Values estimated by a neural network for possibly hypothetical materials (not calculations)

[ML-r2SCAN meta-GGA] BaCu2SiTe2Se2 (space group P3121, No. 152): clamped-ion dielectric permittivity ε(∞) = 8.2
[ML-r2SCAN and r2SCAN+rVV10] lithium aluminum telluride (Li5AlTe4) (space group P21/m, No. 11): clamped-ion dielectric permittivity ε(∞) = 5.19
[ML-r2SCAN meta-GGA] indium gallium phosphide (InGa2P3) (space group Cmc21, No. 36): electronic contribution to the dielectric constant from r2SCAN = 9.4
[ML-r2SCAN and r2SCAN+rVV10] scandium sesquisulfide (Sc2S3) (space group C2/m, No. 12): clamped-ion dielectric permittivity ε(∞) = 7.05